Crystal & Symmetry & Case & Theory & Remark & Result \\
\hline
In$_x$Ga$_{1-x}$Sb (x = 0.0625)/GaSb grown on GaSb(001) & - & - & ML-HSE06 with spin–orbit coupling & this method failed a lab check & electron barrier from the first layer into the second 0.07 eV \\
PdH on GaN(000$\bar{1}$) & - & - & ML-r2SCAN with HSE06 band edges & this method failed a lab check & electron barrier 0.56 eV \\
Fr$_2$NaMoCl$_6$ & P$\bar{6}$2c, #190 & - & ML-r2SCAN+U & - & formation energy -1.89 eV per atom \\
BaCa4Si2N6 & C2/c & - & ML-r2SCAN & - & formation energy -1.31 eV per atom \\
interface between Cd(0001) and Li$_3$PO$_4$(010) (lithiophosphate type) & - & - & ML-r2SCAN+rVV10 with HSE06 band edges & - & electron barrier 4.28 eV \\
amorphous 80.7HfO2–10.5Ga2O3–8.8SiO2 (mol%) & - & - & ML-r2SCAN & a learned potential made the glass & static dielectric constant 16.1 \\
molybdenum trichloride oxide (MoOCl$_3$) & P$\bar{4}$2$_1$m, #113 & (110) face, from the bulk band edges & ML-r2SCAN+U & - & ionization energy 7.35 eV \\
AlAs0.875P0.125/In0.1875Al0.8125As0.9375P0.0625 on GaSb(110) & - & - & ML-HSE06 with spin–orbit coupling & this method failed a lab check & hole barrier from the first layer into the second -0.05 eV \\